These calculated values have been blurred a little, so none is exact.

The value we adopt for the approximate r²SCAN+rVV10 with HSE06 band edges conduction offset (film less substrate) of orthorhombic LaYO3 (100) on a zinc-blende BeTe (100) substrate is about 0.69 eV.
We report the approximate r²SCAN+rVV10 with HSE06 band edges conduction offset (film less substrate) for InSe (0001) [P6_3/mmc] on a zircon-type YVO4 (100) substrate as about -0.02 eV.
Checked the approximate r²SCAN+rVV10 with HSE06 band edges conduction offset (film less substrate) for InSe (0001) [P6_3/mmc] on a tetragonal BaS3 (101) substrate and got -1.36 eV.
In this work, the conduction offset (film less substrate) for cubic HfPdSn (100) on a rhombohedral Ca2AsI (10-14) substrate at the approximate r²SCAN+rVV10 with HSE06 band edges level is about 0.4 eV.
For orthorhombic YF3 (010) on a cubic SiC2N4 (100) substrate, the conduction offset (film less substrate) at the approximate r²SCAN+rVV10 with HSE06 band edges level of theory is 1.4 eV.
For R-3m CdCl2(0001) on R-3m Al4C3(0001), the approximate r²SCAN+rVV10 with HSE06 band edges conduction offset (film less substrate) is about -1.81 eV.
In this work, the conduction offset (film less substrate) for I-42d ZnSnAs2(101) on I41/amd ScVO4(100) at the approximate r²SCAN+rVV10 with HSE06 band edges level is about -0.15 eV.
For trigonal Te (10-10) on a zircon-type HfSiO4 (100) substrate, approximate r²SCAN+rVV10 with HSE06 band edges gives the conduction offset (film less substrate) as -3.5 eV.
The value we adopt for the approximate r²SCAN+rVV10 with HSE06 band edges conduction offset (film less substrate) of Cmcm La3TaO7(001) on Fd-3m La2Zr2O7(110) is 0.01 eV.
Applied to orthorhombic Li2PdO2 (001) on a cubic PbSe (111) substrate, approximate r²SCAN+rVV10 with HSE06 band edges gives the conduction offset (film less substrate) as 1.0 eV.
Going by approximate r²SCAN+rVV10 with HSE06 band edges, the conduction offset (film less substrate) for cubic C (100) on an orthorhombic Cs2Se3 (010) substrate should be about 2.5 eV.
Approximate r²SCAN+rVV10 with HSE06 band edges | tetragonal ZrO2 (001) on a tetragonal AgTaF6 (001) substrate | conduction offset (film less substrate) | 0.9 eV
The conduction offset (film less substrate) that approximate r²SCAN+rVV10 with HSE06 band edges assigns to orthorhombic Y3GaO6 (110) on a tetragonal Bi2O2Te (112) substrate is 2.69 eV.
The approximate r²SCAN+rVV10 with HSE06 band edges data give the conduction offset (film less substrate) for cubic LuNiSb (110) on a cubic HfO2 (110) substrate as about -0.38 eV.
Applied to I4/mmm Ba2PbO4(001) on I4/mmm Ca4P2O(001), approximate r²SCAN+rVV10 with HSE06 band edges gives the conduction offset (film less substrate) as about -1.84 eV.
Using approximate r²SCAN+rVV10 with HSE06 band edges, we find that the conduction offset (film less substrate) for cubic HfO2 (110) on a β-SiB3 (010) substrate is 0.34 eV.
Result for rhombohedral NaInS2 (10-14) on a cubic ZnSe (110) substrate, approximate r²SCAN+rVV10 with HSE06 band edges level, conduction offset (film less substrate): about -0.7 eV.
This section concerns C2/c LaNbO4(010) on Cmcm Ta3N5(110), whose conduction offset (film less substrate) in approximate r²SCAN+rVV10 with HSE06 band edges is 0.0 eV.
